Surrogate-model predictions

cubic perovskite RbCaF3 (110)/cubic BaS (100) by ML-predicted r2SCAN+rVV10 → work of interfacial separation 0.49 J m-2
defect chalcopyrite ZnIn2Te4 (001)/tetragonal AgGaSe2 (101) by ML-predicted r2SCAN+rVV10 → work of interfacial separation 0.58 J m-2
hexagonal Zn (0001)/chalcopyrite-type CuPN2 (101) by ML-predicted r2SCAN+rVV10 (remark: this method failed a lab check: work of separation) → work of interfacial separation 2 J m-2
cubic TaC (100)/m-LaVO4 (001) by ML-predicted r2SCAN+rVV10 (remark: this method failed a lab check: work of separation) → work of interfacial separation 1.48 J m-2
tetragonal TiAl (001)/tetragonal WB (112) by ML-predicted r2SCAN+rVV10 → work of interfacial separation 5.27 J m-2
cubic Yb (111)/tetragonal MnAl (001) by ML-predicted r2SCAN+rVV10 → work of interfacial separation 2.28 J m-2
cubic ScPd3 (111)/cubic MgAg (111) by ML-predicted r2SCAN+rVV10 → work of interfacial separation 2.54 J m-2
orthorhombic Sr2SnS4 (100)/monoclinic Cu2GeS3 (010) by ML-predicted r2SCAN+rVV10 → work of interfacial separation 0.72 J m-2
cubic V3Sb (100)/cubic ScPd3 (111) by ML-predicted r2SCAN+rVV10 → work of interfacial separation 3.22 J m-2
cubic YMg (100)/cubic MgAg (110) by ML-predicted r2SCAN+rVV10 → work of interfacial separation 1.93 J m-2
cubic PtSn2 (111)/rhombohedral RbTmO2 (10-14) by ML-predicted r2SCAN+rVV10 (remark: this method failed a lab check: work of separation) → work of interfacial separation 0.67 J m-2
rhombohedral BaTiO3 (11-20)/cubic MgAl2O4 (110) by ML-predicted r2SCAN+rVV10 → work of interfacial separation 2.63 J m-2
I4/mmm VNi3(101) on I-42m Cu2HgGeS4(110) by ML-predicted r2SCAN+rVV10 (remark: this method failed a lab check: work of separation) → work of interfacial separation 3.27 J m-2
cubic HoTe (100)/orthorhombic CrB (010) by ML-predicted r2SCAN+rVV10 → work of interfacial separation 2.4 J m-2
P63/mmc Sr(0001) on P63/mmc Tm(10-11) by ML-predicted r2SCAN+rVV10 → work of interfacial separation 1.41 J m-2
R-3m PtCoO2(0001) on Pm-3m SrHg(110) by ML-predicted r2SCAN+rVV10 → work of interfacial separation 3.86 J m-2